Task: estimate the ML-r²SCAN result for a (101̄0) slab of BaBi₂O₆ (space group P3̄1m).
Answer: filled surface states above valence top 0.391 eV

Q: What does ML-r²SCAN give for the (110) surface of Na2Ag(SeCN)3 (space group P21/c)?
A: The filled surface states above valence top is 0.244 eV.

Q: What does ML-r²SCAN give for a (1 1̄ 0) slab of BaSn₂O₅ (space group P1̄)?
A: The filled surface states above valence top is 0.66 eV.

Q: What does ML-r2SCAN+rVV10 give for a (1 1 2̄) slab of Si₃H₅NaO₄ (space group P2₁/c)?
A: The filled surface states above valence top is 0.55 eV.

Q: What does ML-r²SCAN give for a (1 0 0) slab of Ca₂P₂O₇ (calcium pyrophosphate) (space group P1̄)?
A: The filled surface states above valence top is 0.484 eV.

Task: estimate the ML-r²SCAN result for a (112̄1) slab of NaCdAlF₆ (space group P321).
Answer: filled surface states above valence top 1.06 eV

Task: estimate the ML-r2SCAN+U result for a (213̄1) slab of MnPd(BO₃)₂ (space group R3̄).
Answer: filled surface states above valence top 0.272 eV

Q: What does ML-r²SCAN give for a (1 0 0) slab of La₃IrO₇ (space group Cmcm)?
A: The filled surface states above valence top is 0.188 eV.

Task: estimate the ML-r²SCAN result for the (100) surface of Nb2O5 (space group C2/m).
Answer: filled surface states above valence top 0.98 eV

Task: estimate the ML-r²SCAN result for a (0001) slab of BeTiO₃ (beryllium titanate) (space group R3̄).
Answer: filled surface states above valence top 0.190 eV

Q: What does ML-r²SCAN give for a (1 0 0) slab of Ag₂HfCr₂S₆ (space group C2/m)?
A: The filled surface states above valence top is 0.250 eV.

Q: What does ML-r2SCAN+U give for a (1 0 0) slab of Bi₂InO₄F (space group I4̄m2)?
A: The filled surface states above valence top is 0.162 eV.

Q: What does ML-r²SCAN give for a (0 0 1) slab of SrGd₂O₄ (space group Pnma)?
A: The filled surface states above valence top is 0.232 eV.

Q: What does ML-r²SCAN give for a (0 0 1) slab of BaSrW₂O₂N₄ (space group Pc)?
A: The filled surface states above valence top is 0.120 eV.

Task: estimate the ML-r²SCAN result for a (0 0 1) slab of C₄H₅N₃S (space group P1̄).
Answer: filled surface states above valence top 0.162 eV

Q: What does ML-r²SCAN give for the (110) surface of GaIrS (space group Pmn21)?
A: The filled surface states above valence top is 0.190 eV.